Output of a DFT surrogate for known or invented materials (not simulated directly):

crystal & symmetry & case & theory & remark & formation energy ΔEf with the Fermi level at the center of the bandgap [eV] \\
\hline
BaBr9CsCuOs & I-4 & In_Cs, in the growth limit that most favours this defect & ML-r2SCAN+rVV10 with HSE06 band edges & further charges may be stable & 1.56 \\